ML-r2SCAN predicts that the iron manganese ruthenium antimonide FeMnRuSb [F4̄3m] has a single-crystal elastic constant C12 of 135 GPa.
ML-r2SCAN predicts that MnNiCo₂Ir₂Al₂ [P4̄m2] has a single-crystal elastic constant C12 of 86 GPa.
ML-r²SCAN+rVV10 gives Sr3Zr8Ga7Sb11 [I-4] a single-crystal elastic constant C12 of 43 GPa.
ML-r2SCAN gives K₃Lu₃(AlO₃)₄ [P6₃mc] a single-crystal elastic constant C12 of 78 GPa.
ML-r²SCAN+rVV10 gives C11H11Br2NO5 [P-1] a single-crystal elastic constant C12 of 10 GPa.
ML-r2SCAN gives the Mg-Ga-Zn compound Mg₂Ga₃Zn [Pnma] a single-crystal elastic constant C12 of 42 GPa.
ML-r²SCAN+rVV10 predicts that La₄AgTe₂Se [P2/m] has a single-crystal elastic constant C12 of 39 GPa.
ML-r2SCAN predicts that the calcium cobalt boride CaCo₂B₂ [I4/mmm] has a single-crystal elastic constant C12 of 85 GPa.
ML-r2SCAN gives Ti₂CrPbIr₂Ga₂ [P4̄m2] a single-crystal elastic constant C12 of 84 GPa.
ML-r2SCAN gives Pd2Rb2Bi [P4/mbm] a single-crystal elastic constant C12 of 24 GPa.
ML-r2SCAN predicts that the Lu-Ga-Sn-Pd compound LuGaSn₃Pd₁₂ [Cmcm] has a single-crystal elastic constant C12 of 128 GPa.
ML-r²SCAN+rVV10 predicts that SrZr2VAsN2 [P-43m] has a single-crystal elastic constant C12 of 76 GPa.
ML-r2SCAN gives the Ba-Zn compound Ba₄Zn₅ [P6₃/mmc] a single-crystal elastic constant C12 of 17 GPa.
ML-r2SCAN predicts that the Ca-Mn-Sn compound CaMnSn₃ [I4mm] has a single-crystal elastic constant C12 of 33 GPa.
ML-r²SCAN+rVV10 gives the barium titanium phosphide Ba₄TiP₄ [P4₂/nmc] a single-crystal elastic constant C12 of 33 GPa.
ML-r2SCAN predicts that the rhenium scandium aluminum nitride ReSc₂AlN [P4/mmm] has a single-crystal elastic constant C12 of 89 GPa.
ML-r2SCAN predicts that the Sr-Zr-Pt compound SrZr₂Pt₃ [I4/mcm] has a single-crystal elastic constant C12 of 90 GPa.
ML-r2SCAN predicts that the calcium yttrium rhodium oxide Ca₂YRhO₆ [P2₁/c] has a single-crystal elastic constant C12 of 129 GPa.
ML-r2SCAN predicts that the Sc-Co-Ru compound Sc₂Co₃Ru [R3̄m] has a single-crystal elastic constant C12 of 133 GPa.
ML-r²SCAN+rVV10 gives C10H18CoTa2O8 [P21/c] a single-crystal elastic constant C12 of 14 GPa.
ML-r2SCAN predicts that the tantalum cobalt oxide Ta₃Co₂O₄ [C2/m] has a single-crystal elastic constant C12 of 153 GPa.
ML-r2SCAN gives the La-Co-Pt-Sn compound La₂CoPt₃Sn₄ [P4̄m2] a single-crystal elastic constant C12 of 68 GPa.
ML-r2SCAN gives the potassium aluminum bismuth oxide K₂AlBi₅O₁₂ [P1] a single-crystal elastic constant C12 of 45 GPa.
ML-r²SCAN+U+rVV10 and HSE06 predicts that the hafnium rhenium oxide HfRe₂O₉ [Cmc2₁] has a single-crystal elastic constant C12 of 24 GPa.
ML-r2SCAN predicts that the Zn-In-Pt compound ZnIn₂Pt₃ [Cm] has a single-crystal elastic constant C12 of 118 GPa.
ML-r2SCAN predicts that Ti₄Se₂SbP [P6̄m2] has a single-crystal elastic constant C12 of 72 GPa.
ML-r2SCAN gives Mg8Ga2Al [Immm] a single-crystal elastic constant C12 of 32 GPa.
ML-r²SCAN+rVV10 predicts that the cesium lutetium sulfide CsLuS₂ [P6₃/mmc] has a single-crystal elastic constant C12 of 28 GPa.
ML-r²SCAN+rVV10 gives SrAuP [P4/nmm] a single-crystal elastic constant C12 of 49 GPa.
ML-r2SCAN gives C₆Nb₅In [Immm] a single-crystal elastic constant C12 of 148 GPa.
ML-r2SCAN predicts that the Mn-Nb-Zn-Ir compound Mn₂Nb₃Zn₆Ir [P4mm] has a single-crystal elastic constant C12 of 87 GPa.
ML-r2SCAN gives the Ca-Zn-Ga compound Ca₂Zn₂Ga [C2/c] a single-crystal elastic constant C12 of 27 GPa.